Surrogate-model predictions

Calculations on orthorhombic Na2PtO2(010)/cubic MnO(100) with estimated r2SCAN+rVV10 yield a work of separation of 1.45 J/m².
With estimated r2SCAN+rVV10, we obtain for orthorhombic Au2O3(100)/tetragonal PbTiO3(100) a work of separation of 1.14 J/m².
Calculations on tetragonal MoO2(101)/monoclinic ScAl3N4(010) [wurtzite (11-20)] with estimated r2SCAN+rVV10 (remark: this method failed a lab check: work of separation) yield a work of separation of 3.1 J/m².
With estimated r2SCAN+rVV10, we obtain for cubic SmRh(100)/tetragonal AgYTe2(001) (remark: this method failed a lab check: work of separation) a work of separation of 1.92 J/m².
With estimated r2SCAN+rVV10, we obtain for trigonal Ti2O(0001)/cubic Na(100) a work of separation of 1.27 J/m².
Calculations on monoclinic Ni3Sn4(001)/trigonal Ag2F(10-10) with estimated r2SCAN+rVV10 yield a work of separation of 1.68 J/m².
With estimated r2SCAN+rVV10, we obtain for cubic Ir(111)/cubic PdSb2(111) a work of separation of 2.91 J/m².
Calculations on cubic Ag(110)/rhombohedral Sb(0001) with estimated r2SCAN+rVV10 yield a work of separation of 1 J/m².
Calculations on cubic HfN(100)/hexagonal NiAs(10-11) with estimated r2SCAN+rVV10 yield a work of separation of 2.51 J/m².
Calculations on P43212 Cu2S(101) on I4/mmm K2MgH4(001) with estimated r2SCAN+rVV10 yield a work of separation of 0.62 J/m².
Calculations on orthorhombic Cr3C2(001)/cubic BaZrO3(110) with estimated r2SCAN+rVV10 (remark: this method failed a lab check: work of separation) yield a work of separation of 1.8 J/m².
Calculations on cubic Nb(110)/cubic ZnGa2O4(100) with estimated r2SCAN+rVV10 (remark: this method failed a lab check: work of separation) yield a work of separation of 3.52 J/m².
Calculations on orthorhombic Ag3Sn(100)/orthorhombic SrCaGe(100) with estimated r2SCAN+rVV10 (remark: this method failed a lab check: work of separation) yield a work of separation of 1.11 J/m².
Calculations on Pm-3m ZrRh3(110) on Fm-3m PrN(100) with estimated r2SCAN+rVV10 (remark: this method failed a lab check: work of separation) yield a work of separation of 2.68 J/m².
Calculations on cubic SrHg(111)/cubic SrTiO3(110) with estimated r2SCAN+rVV10 (remark: this method failed a lab check: work of separation) yield a work of separation of 1 J/m².
Calculations on hexagonal AuSn(10-10)/orthorhombic BaCu2Se2(100) with estimated r2SCAN+rVV10 (remark: this method failed a lab check: work of separation) yield a work of separation of 1.28 J/m².